# Values estimated by a neural network

| formula | space group | case | method | κ_L (isotopically pure) [W m⁻¹ K⁻¹] |
|---|---|---|---|---|
| orthorhombic Nb2Al14Ga3N19 | Imm2 | at a temperature of 300 K | ML-r2SCAN | 49 |